ML estimates for known or invented materials (not first-principles results):

Q: What does ML-r²SCAN+rVV10 give for Au (111) (Fm-3m) grown on TiTe2 (0001) (P-3m1), lattice match 2 (remark: this method failed a lab check)?
A: The work of separation (WoS) is 0.8 J/m^2.

Task: estimate the ML-r2SCAN result for Sn6Mn3Ga (P2_1/m).
Answer: free-carrier plasma frequency 3.0 eV